{"compound": "ordered Ba₀.₅Ca₀.₅O₅", "space_group": "#47", "method": "ML-r2SCAN meta-GGA", "optical reflectivity R at 650 nm [%]": 7}
{"compound": "Hf₃PtAl₃Ge₂", "space_group": "#189", "method": "ML-r2SCAN meta-GGA", "optical reflectivity R at 650 nm [%]": 54}